Neural-network predictions

With ML-r2SCAN meta-GGA, we obtain for Sr2Cu4Gd3In (P-4m2) an imaginary part of the interband dielectric function at 3 eV of 7.21.
Calculations on Hf6Al2Ni2Ge3Bi3 (P1) with ML-r2SCAN meta-GGA yield an imaginary part of the interband dielectric function at 3 eV of 17.9.
Calculations on Y4Zr2Al9Ga9 (Imm2) with ML-r2SCAN meta-GGA yield an imaginary part of the interband dielectric function at 3 eV of 20.3.
Calculations on Y2Rh3CuGa4 (P-4m2) with ML-r2SCAN meta-GGA yield an imaginary part of the interband dielectric function at 3 eV of 9.9.
Calculations on YPdIn4 (Cmcm) with ML-r2SCAN meta-GGA yield an imaginary part of the interband dielectric function at 3 eV of 14.9.
With ML-r2SCAN meta-GGA, we obtain for CaCeIrAg (P4mm) an imaginary part of the interband dielectric function at 3 eV of 11.3.
Calculations on Mg6CuNi2P6 (I-4) with ML-r2SCAN+rVV10 yield an imaginary part of the interband dielectric function at 3 eV of 7.06.
With ML-r2SCAN meta-GGA, we obtain for Y3Ru9Ga2 (I4/mcm) an imaginary part of the interband dielectric function at 3 eV of 18.4.
Calculations on Ca4Ni2GeSbPd2 (P1) with ML-r2SCAN meta-GGA yield an imaginary part of the interband dielectric function at 3 eV of 8.5.
With ML-r2SCAN meta-GGA, we obtain for Zr5SnRu4 (P4/mmm) an imaginary part of the interband dielectric function at 3 eV of 20.1.
With ML-r2SCAN meta-GGA, we obtain for GeAlO2 (R-3m) an imaginary part of the interband dielectric function at 3 eV of 2.07.
With ML-r2SCAN meta-GGA, we obtain for Ca5Mg10Cr6Ag3 (Aem2) an imaginary part of the interband dielectric function at 3 eV of 7.06.
With ML-r2SCAN meta-GGA, we obtain for YPtAu4 (Amm2) an imaginary part of the interband dielectric function at 3 eV of 12.1.
Calculations on Hf2BiP (R3m) with ML-r2SCAN meta-GGA yield an imaginary part of the interband dielectric function at 3 eV of 16.7.
Calculations on Hf4Sc2TiFe4Ag8 (I4/mmm) with ML-r2SCAN meta-GGA yield an imaginary part of the interband dielectric function at 3 eV of 12.9.
With ML-r2SCAN meta-GGA, we obtain for Li4V3Ge3Ir3Rh5 (P-42m) an imaginary part of the interband dielectric function at 3 eV of 21.3.
Calculations on La3Tl4Al2 (C2/m) with ML-r2SCAN meta-GGA yield an imaginary part of the interband dielectric function at 3 eV of 14.7.
Calculations on AuLaGa4 (C2/m) with ML-r2SCAN meta-GGA yield an imaginary part of the interband dielectric function at 3 eV of 16.8.
With ML-r2SCAN meta-GGA, we obtain for Hf2Ti14Mn3P6Rh12 (C2/c) an imaginary part of the interband dielectric function at 3 eV of 20.7.
With ML-r2SCAN meta-GGA, we obtain for Ge3Ga (Fm-3m) an imaginary part of the interband dielectric function at 3 eV of 19.7.
With ML-r2SCAN meta-GGA, we obtain for Y3Ni4Al2 (C2/m) an imaginary part of the interband dielectric function at 3 eV of 10.7.
Calculations on Zr5Rh2Al4 (Pbam) with ML-r2SCAN meta-GGA yield an imaginary part of the interband dielectric function at 3 eV of 15.8.
With ML-r2SCAN meta-GGA, we obtain for Zr3Pd2Zn7 (P-43m) an imaginary part of the interband dielectric function at 3 eV of 10.4.
Calculations on Ca2Ag4Zn5 (Fmmm) with ML-r2SCAN meta-GGA yield an imaginary part of the interband dielectric function at 3 eV of 6.11.
Calculations on Ti4Te4Au3S4 (P1) with ML-r2SCAN+rVV10 yield an imaginary part of the interband dielectric function at 3 eV of 11.0.
Calculations on YScNi2 (Amm2) with ML-r2SCAN meta-GGA yield an imaginary part of the interband dielectric function at 3 eV of 11.8.
With ML-r2SCAN meta-GGA, we obtain for Lu2Zn3Co (Pmm2) an imaginary part of the interband dielectric function at 3 eV of 8.7.
Calculations on Y4TeOS2 (P2/m) with ML-r2SCAN meta-GGA yield an imaginary part of the interband dielectric function at 3 eV of 4.25.
With ML-r2SCAN meta-GGA, we obtain for AlRh2 (P63/mmc) an imaginary part of the interband dielectric function at 3 eV of 14.0.
Calculations on Nd3Ag3NiZn2 (P-62m) with ML-r2SCAN meta-GGA yield an imaginary part of the interband dielectric function at 3 eV of 9.0.
With ML-r2SCAN meta-GGA, we obtain for BaYZn2 (Amm2) an imaginary part of the interband dielectric function at 3 eV of 6.87.
With ML-r2SCAN meta-GGA, we obtain for In5AuZn4 (P4/mmm) an imaginary part of the interband dielectric function at 3 eV of 5.90.